A fitted model's guesses for known or invented materials:

ML-r2SCAN gives In₆YBa (P4/mmm, #123) an elastic constant C33 of 71 GPa.
ML-r2SCAN predicts that MgAg2Al2 (I4/mmm) has an elastic constant C33 of 118 GPa.